| formula | space group | system | method | remark | result |
|---|---|---|---|---|---|
| crystalline TiN on amorphous HfO2 | - | - | ML-DFT-r2SCAN | a learned potential made the glass | unrelaxed work of adhesion 1.80 J/m² |
| Ti₇Au₆N | R-3, No. 148 | - | ML-DFT-r2SCAN | - | incompressibility 157 GPa |
| NaAsS2 | P21/c | at 300 K | ML-DFT-r2SCAN | - | k_L (no isotope scattering) 1.39 W m⁻¹ K⁻¹ |
| Ca₉Tl₂B₁₂Pd₉O₃₇ | I-43d, No. 220 | - | ML-DFT-r2SCAN | without LO-TO splitting | highest Γ-point phonon frequency 1358 cm-1 |
| Ba2LaVP2O11 | P21/m | Ba vacancy, in the growth that favours it most | ML-r2SCAN with HSE06 band edges | further charges may be stable | formation energy (E_F = E_g/2) 1.84 eV |
| V(110)–Pd₂Si(0001) interface | - | - | ML-r2SCAN+rVV10 | this method failed a lab check | interface separation energy 3.93 J/m² |
| C₉H₁₁NO₅S | P2₁, No. 4 | - | ML-DFT-r2SCAN | - | static dielectric constant 3.91 |
| ZrCo₃In₂As₂ | P3m1, No. 156 | neutral Zr-site vacancy, in the zirconium-rich limit | ML-DFT-r2SCAN | - | ΔE_f 2.66 eV |
| CdSiO3 | Pbcn | - | ML-DFT-HSE06 | - | ion-clamped dielectric constant 3.03 |
| CaMg5S6 | P-31m | (2-1-11) surface, from the bulk band edges | ML-DFT-HSE06 | - | VBM depth below vacuum 5.74 eV |
| B₃SbTe₆ | P-31c, No. 163 | - | ML-DFT-r2SCAN | - | incompressibility 17.0 GPa |
| SnNb₅S₈ | C2/m, No. 12 | (201) surface | ML-DFT-r2SCAN | - | specific surface energy 0.50 J/m² |